| Crystal | Space group | Functional | High-frequency dielectric constant ε_∞ |
|---|---|---|---|
| Bi2MnTiO6 | P4/mmm, tetragonal | ML-HSE06 | 6.32 |
| CsKSiTe2S | P-1, triclinic | ML-r2SCAN and r2SCAN+rVV10 | 4.01 |
| KLi5Zn3S6 | P31m, trigonal | ML-r2SCAN | 4.35 |
| quadruple perovskite CaCu3Ti4O12 | - | ML-r2SCAN and HSE06 | 5.86 |